Surrogate-model predictions (not calculations)

When a Rbᵢ center in RbY₃ScF₁₃ (#2) (in the growth that favours it most) is calculated with ML-r2SCAN with HSE06 band edges (remark: further charges may be stable), the defect formation enthalpy with the Fermi energy at midgap is -0.23 eV. We ran ML-r2SCAN+U+rVV10 on Cu2FeO3 (Pmmn) (remark: without LO-TO splitting) and found that its highest optical phonon frequency at Γ is 611 cm^-1. We ran ML-r2SCAN on MgZn7O8 (F-43m) (at 300 K) and found that its monoisotopic lattice thermal conductivity is 35 W/mK. When YPdIn (#189) is calculated with ML-r2SCAN, the electrical resistivity at 300 K is 51 uOhm cm. We ran ML-r2SCAN+rVV10 on P6̄m2 TaN(112̄0) deposited on Fm3̄m Cs₂PtCl₆(100) (remark: this method failed a lab check) and found that its ideal work of separation is 0.70 J/m2. When amorphous B₀.₃₈Hf₀.₃₄Zr₀.₁₈Si₀.₁O₁.₈₁ is calculated with ML-r2SCAN+rVV10 (remark: a learned potential made the glass), the Young's modulus of elasticity is 96 GPa. When Rh₃In₂Al₂ (#166) is calculated with ML-r2SCAN, the K0 is 143 GPa. When Y₃ScBiSb₂As (#166) is calculated with ML-r2SCAN+rVV10, the modulus of rigidity is 43.4 GPa.